ML estimates for real and hypothetical materials (not simulated directly).

Calculations on CsYHgSe3 [Cmcm] (at a temperature of 300 K) with ML-r2SCAN+rVV10 yield an isochoric heat capacity of 1.30 MJ/(m³ K).